# Values estimated by a neural network for known or invented materials

Q: What does ML-r²SCAN+rVV10 with HSE06 band edges give for Ca(110) deposited on Pb2ZrTiO6(110) [perovskite (100)] (remark: this method failed a lab check)?
A: The Schottky barrier Φ_n is 0.12 eV.

Task: estimate the ML-r²SCAN+rVV10 with HSE06 band edges result for RuAl(110) deposited on Gd2O3(110) (remark: this method failed a lab check; 4f levels left out).
Answer: Schottky barrier Φ_n 2.02 eV

Task: estimate the ML-r²SCAN+rVV10 with HSE06 band edges result for TiSi(001) deposited on Sr2TiO4(001) (remark: this method failed a lab check).
Answer: Schottky barrier Φ_n 0.06 eV

Q: What does ML-r²SCAN+rVV10 with HSE06 band edges give for Im-3m Ta(111) on Fm-3m Be2C(111) (remark: this method failed a lab check)?
A: The Schottky barrier Φ_n is 0.94 eV.

Q: What does ML-r²SCAN+rVV10 with HSE06 band edges give for NiSi2(110) deposited on Bi2SiO5(110) (remark: this method failed a lab check)?
A: The Schottky barrier Φ_n is 1.21 eV.

Q: What does ML-r²SCAN+rVV10 with HSE06 band edges give for HoRh(110) deposited on hexagonal CuI(11-20) (remark: this method failed a lab check; 4f levels left out)?
A: The Schottky barrier Φ_n is 1.27 eV.

Q: What does ML-r²SCAN+rVV10 with HSE06 band edges give for Im-3m W(100) on R-3m La2S3(0001) (remark: this method failed a lab check)?
A: The Schottky barrier Φ_n is 0.54 eV.

Task: estimate the ML-r²SCAN+rVV10 with HSE06 band edges result for hexagonal NbN(10-10) deposited on MnTiO3(01-12) (remark: this method failed a lab check).
Answer: Schottky barrier Φ_n 1.70 eV

Q: What does ML-r²SCAN+rVV10 with HSE06 band edges give for I4/mcm V5Si3(110) on P63/mmc Al5C3N(0001) (remark: this method failed a lab check)?
A: The Schottky barrier Φ_n is 0.54 eV.

Q: What does ML-r²SCAN+rVV10 with HSE06 band edges give for NbGa3(112) deposited on TlI(001) (remark: this method failed a lab check)?
A: The Schottky barrier Φ_n is 0.63 eV.

Q: What does ML-r²SCAN+rVV10 with HSE06 band edges give for SrNb4O6(001) deposited on NaBr(100), coincidence cell 2 (remark: this method failed a lab check)?
A: The Schottky barrier Φ_n is 1.80 eV.

Q: What does ML-r²SCAN+rVV10 with HSE06 band edges give for Zr(0001) deposited on Li3P(0001) (remark: this method failed a lab check)?
A: The Schottky barrier Φ_n is -0.23 eV.

Q: What does ML-r²SCAN+rVV10 with HSE06 band edges give for P4/mmm CoPt(100) on P63/mmc BaAgP(10-10) (remark: this method failed a lab check)?
A: The Schottky barrier Φ_n is 0.70 eV.

Q: What does ML-r²SCAN+rVV10 with HSE06 band edges give for Pd4Se(100) deposited on KBr(100) (remark: this method failed a lab check)?
A: The Schottky barrier Φ_n is 2.16 eV.

Q: What does ML-r²SCAN+rVV10 with HSE06 band edges give for ThTe(111) deposited on YTaO4(11-1) (remark: this method failed a lab check)?
A: The Schottky barrier Φ_n is 0.74 eV.

Task: estimate the ML-r²SCAN+rVV10 with HSE06 band edges result for Au(111) deposited on ZnGeN2(010) (remark: this method failed a lab check).
Answer: Schottky barrier Φ_n 1.44 eV

Q: What does ML-r²SCAN+rVV10 with HSE06 band edges give for YRh2(100) deposited on InF3(01-12) (remark: this method failed a lab check)?
A: The Schottky barrier Φ_n is 0.08 eV.

Task: estimate the ML-r²SCAN+rVV10 with HSE06 band edges result for Pd(110) deposited on NiO(100) (remark: this method failed a lab check).
Answer: Schottky barrier Φ_n 2.78 eV

Q: What does ML-r²SCAN+rVV10 with HSE06 band edges give for Fe3Si(111) deposited on tetragonal PbTiO3(100) (remark: this method failed a lab check)?
A: The Schottky barrier Φ_n is 0.52 eV.

Task: estimate the ML-r²SCAN+rVV10 with HSE06 band edges result for P63/mmc Ti2AlN(0001) on Pm-3m BaZrO3(100), fit 2 (remark: this method failed a lab check).
Answer: Schottky barrier Φ_n 0.51 eV

Q: What does ML-r²SCAN+rVV10 with HSE06 band edges give for Imm2 Cu2GeTe3(010) on Fm-3m CaSe(100) (remark: this method failed a lab check)?
A: The Schottky barrier Φ_n is 1.77 eV.

Q: What does ML-r²SCAN+rVV10 with HSE06 band edges give for WN(10-10) deposited on BaGeO3(001) (remark: this method failed a lab check)?
A: The Schottky barrier Φ_n is 1.02 eV.

Task: estimate the ML-r²SCAN+rVV10 with HSE06 band edges result for tetragonal MoO2(001) deposited on hexagonal MoS2(0001) (remark: this method failed a lab check).
Answer: Schottky barrier Φ_n 0.31 eV

Task: estimate the ML-r²SCAN+rVV10 with HSE06 band edges result for MoP2(010) deposited on Na3OCl(100) (remark: this method failed a lab check).
Answer: Schottky barrier Φ_n 0.97 eV

Q: What does ML-r²SCAN+rVV10 with HSE06 band edges give for TaTe2(20-1) deposited on LiCl(100) (remark: this method failed a lab check)?
A: The Schottky barrier Φ_n is 4.68 eV.

Task: estimate the ML-r²SCAN+rVV10 with HSE06 band edges result for Al(110) deposited on perovskite CaSnO3(001) (remark: this method failed a lab check).
Answer: Schottky barrier Φ_n 0.27 eV

Task: estimate the ML-r²SCAN+rVV10 with HSE06 band edges result for LuMg(100) deposited on XeF2(101) (remark: this method failed a lab check).
Answer: Schottky barrier Φ_n 0.80 eV

Task: estimate the ML-r²SCAN+rVV10 with HSE06 band edges result for Fm-3m TaC(100) on R-3 KBiO3(0001) (remark: this method failed a lab check).
Answer: Schottky barrier Φ_n 0.07 eV

Q: What does ML-r²SCAN+rVV10 with HSE06 band edges give for I4/mmm TaNi2(001) on Fm-3m CrN(100) (remark: this method failed a lab check)?
A: The Schottky barrier Φ_n is 0.40 eV.

Q: What does ML-r²SCAN+rVV10 with HSE06 band edges give for Cu(100) deposited on AlGaN2(010) [wurtzite (10-10)] (remark: this method failed a lab check)?
A: The Schottky barrier Φ_n is 2.23 eV.

Task: estimate the ML-r²SCAN+rVV10 with HSE06 band edges result for TaN(10-11) [P-6m2] deposited on SiO2(001) [P41212] (remark: this method failed a lab check).
Answer: Schottky barrier Φ_n 2.82 eV

Task: estimate the ML-r²SCAN+rVV10 with HSE06 band edges result for MnPd(101) deposited on BeSe(110) (remark: this method failed a lab check).
Answer: Schottky barrier Φ_n 1.47 eV